Estimates from a network trained on simulations.

crystal	space group	case	functional	remark	result
Al6ZnPt	Pnma	-	ML-r2SCAN	-	estimated band gap 0.00 eV
FrLa2LiS4	P1	-	ML-HSE06	-	estimated band gap 3.06 eV
C2/m NiPS3(001) on Fm-3m PbSe(100), fit 4	-	-	ML-r²SCAN+rVV10	this method failed a lab check	work of separation 0.32 J/m²
hexagonal Re (0001)/orthorhombic Cu2CdSiS4 (010) interface	-	-	ML-r²SCAN+rVV10 with HSE06 band edges	this method failed a lab check	electron barrier 1.04 eV
cubic CaF2 (111)/cubic PbSe (100), fit 2	-	-	ML-r²SCAN+rVV10 with HSE06 band edges	-	valence offset (film less substrate) -5.33 eV
cubic Bi4Ge3O12 (110)/cubic Gd2Sn2O7 (110)	-	-	ML-r²SCAN+rVV10 with HSE06 band edges	4f levels left out	valence offset (film less substrate) 0.35 eV
Os (0001)/monolayer SnSe2 contact	-	-	ML-r²SCAN+rVV10 with HSE06 band edges	this method failed a lab check	electron barrier 0.32 eV
glassy lanthanum tantalum hafnium oxide (Ta/(La+Ta+Hf) = 0.38, Hf/(La+Ta+Hf) = 0.24)	-	-	ML-r²SCAN with HSE06's shift	a learned potential made the glass; this method failed a lab check	estimated Tauc gap 5.08 eV
Pbca PdSe2(001) on P21/c SrNb2O6(011)	-	-	ML-r²SCAN+rVV10 with HSE06 band edges	-	valence offset (film less substrate) 1.72 eV
Sr4MgSe5	R-3m	(10-110) surface, from the bulk band edges	ML-r²SCAN+rVV10	-	ionization potential 4.78 eV
glassy Se-Sb-Ge-Sn (20 at.% Sb, 16 at.% Ge and 10 at.% Sn, balance Se)	-	-	ML-r2SCAN	a learned potential made the glass	static dielectric constant 26.2
ErTa3O9	P2_1/m	(2 1 0)-oriented surface, from the bulk band edges	ML-r2SCAN	4f levels left out	ionization potential 7.56 eV
monoclinic MoO2 (010)/cubic ZrMo2 (111) interface	-	-	ML-r²SCAN+rVV10	this method failed a lab check	work of separation 3.84 J/m²
RuAg/amorphous ZrO2 stack	-	-	ML-r2SCAN	a learned potential made the glass; this method failed a lab check	effective work function 4.10 eV
Sn2Sb2C4S5I2Br4	C2	-	ML-r²SCAN+rVV10	-	mean electron mass 1.23 electron masses
RbAmO2(CO3)	P6_3/mmc	-	ML-r2SCAN	-	bulk modulus 44.5 GPa
NaLa(BH4)4	P6_3/m	-	ML-r2SCAN	-	mean electron mass 6.9 electron masses
YPt3 on a diamond (001) substrate	-	-	ML-r2SCAN	-	interface energy 4.27 J/m²
Rh3MgAl2	P4/mmm	(1 0 3)-oriented surface	ML-r2SCAN	-	surface energy 2.16 J/m²
glassy Si0.764N0.236:H (11 at.% H, ρ = 2.165 g/cm³)	-	-	ML-r2SCAN	a learned potential made the glass	static dielectric constant 12.4
Ca2ZrSnO6	Cc	-	ML-r²SCAN0	-	static permittivity 18.1
Ag6SrSc4TiS12	P2/m	-	ML-HSE06	-	energy of formation -1.32 eV per atom
LaTa4InTe	P42/mmc	-	ML-r²SCAN+rVV10	-	energy of formation -0.25 eV per atom
Tc3Ni	P6_3/mmc	point defect V_Tc (q = 0), Tc-rich limit	ML-r2SCAN	-	defect formation energy 2.68 eV
glassy lanthanum niobium boron titanium oxide (Nb/(La+Nb+B+Ti) = 0.28, B/(La+Nb+B+Ti) = 0.24, Ti/(La+Nb+B+Ti) = 0.18)	-	-	ML-r²SCAN+rVV10	a learned potential made the glass	density 4.73 g/cm³
Li3NbO4 (lithium orthoniobate)	P-1	point defect V_O, in the growth environment that most promotes this defect	ML-r²SCAN with HSE06 band edges	further charges may be stable	formation energy with Fermi level in mid gap -0.37 eV
cubic TiN (100)/orthorhombic Ca2Si (100) interface	-	-	ML-r²SCAN+rVV10 with HSE06 band edges	this method failed a lab check	electron barrier 0.51 eV
glassy As-S-Se (35 at.% S and 5 at.% Se, balance As)	-	-	an ML model of a learned potential	-	density 3.59 g/cm³
ZnY3CuAu3Si4	Cmcm	point defect V_Cu (q = 0), Cu-rich limit	ML-r2SCAN	-	defect formation energy 1.21 eV
a-SiO2/a-HfO2 (oxide layer: 75% Na + 25% Cs)	-	-	ML-r2SCAN	a learned potential made the glass; this method failed a lab check; the HfO2 is largely crystalline	threshold shift -1.917 V
As13H10N4S	C2/c	-	ML-r²SCAN+rVV10	-	energy of formation -0.08 eV per atom
Ti3Zn2	R-3m	-	ML-HSE06	-	estimated band gap 0.00 eV